Q: What does ML-r2SCAN+rVV10 give for SrLi2GeSe4 (I222) (remark: without LO-TO splitting)?
A: The ω_max(Γ) is 343 cm^-1.

Q: What does ML-r2SCAN+rVV10 give for Sr2HfSc4TiS12 (Pnma) (remark: without LO-TO splitting)?
A: The ω_max(Γ) is 397 cm^-1.

Q: What does ML-r2SCAN+U give for AcPaMo2O8 (I-4) (remark: without LO-TO splitting)?
A: The ω_max(Γ) is 741 cm^-1.

Task: estimate the ML-r2SCAN result for KLi6RuO6 (R-3m) (remark: without LO-TO splitting).
Answer: ω_max(Γ) 700 cm^-1